ML-r²SCAN, quasi-harmonic to first order predicts that VGa8FeCo4 (R3m) has a r²SCAN orientation-averaged coefficient of linear thermal expansion at 300 K of 13.1 ppm/K.